Machine-learning estimates, not calculations

monoclinic hafnia in P21/c, N-on-O substitution complexed with a Mn-on-Hf substitution
functional: ML-estimated HSE06 hybrid DFT
remark: shallow levels aren't counted
triple donor level (3+/2+) above E_v: 1.26 eV

β-gallium(III) oxide in C2/m, N interstitial defect complexed with an In-on-Ga substitution
functional: estimated HSE06 hybrid DFT
remark: shallow levels aren't counted
double donor level (2+/+) above E_v: 1.17 eV

2H-WS2 in P63/mmc, B on W's site next to Se on S's site
functional: surrogate HSE06 hybrid DFT
remark: shallow levels aren't counted
acceptor level (0/-) above E_v: 0.18 eV

α-aluminum oxide in R-3c, Sc-on-Al substitution complexed with a C-on-Al substitution
functional: ML-predicted HSE06 hybrid DFT
remark: shallow levels aren't counted
triple donor level (3+/2+) above E_v: 0.21 eV